# Output of a DFT surrogate for materials that may not exist

an ML model of the study of a defect (r2SCAN, against HSE06's band edges) run on MgZn3O4 (space group Cm, No. 8), Ga atom occupying a Zn lattice site (remark: further charges may be stable) finished: defect formation enthalpy at mid-gap EF under the growth conditions most favourable to the defect = -1.01 eV
ML-r2SCAN run on diamond(111)/NbRh3 interface finished: interfacial energy = 3.75 J/m2
ML-r2SCAN with HSE06's shift run on Ti-Hf-La-O glass (cation ratio Ti:Hf:La = 56:29:15) (remark: a learned potential made the glass; this method failed a lab check) finished: estimated Tauc band gap = 4.25 eV
ML-r2SCAN+rVV10 run on CuAlSi2N4 (space group I-4, No. 82) finished: shear modulus G = 134 GPa
ML-r2SCAN run on BiTiNbO6 (space group P-31c, No. 163) (remark: without LO-TO splitting) finished: highest-frequency Γ mode without LO–TO splitting = 729 cm⁻¹
ML-r2SCAN run on RbH2PO3Se (space group Cm, No. 8) finished: electron effective mass = 0.45 m0
ML-r2SCAN run on Cs3La3AgAtO5 (space group P2_1/m, No. 11) finished: εs = 14.4
ML-r2SCAN run on Ba4Zn2Ga3 (space group C2/m, No. 12) finished: plasma frequency ωp = 2.35 eV
ML-r2SCAN+U run on Sr4Co4TeSe3O24 (space group C2, No. 5) finished: electron effective mass = 9.2 m0
ML-r2SCAN+rVV10 run on Sr3SbSe4 (space group I4/mmm) finished: bulk modulus B = 48.1 GPa
ML-r2SCAN run on ScNbO4 (scandium niobate) (space group P2/c, No. 13), (010) surface finished: H adsorption energy (r2SCAN) = 0.82 eV
ML-r2SCAN with HSE06 band edges run on In2AsP(110)/PdSn interface (remark: this method failed a lab check) finished: n-type SBH = 0.02 eV